Within ML-r²SCAN+U, colquiriite-type LiCaNiF6 is found to have an average electron effective mass of 29 m_e.
Ni4MgF10 (#166) was studied in ML-r2SCAN, where its average electron effective mass equals 9.9 m_e.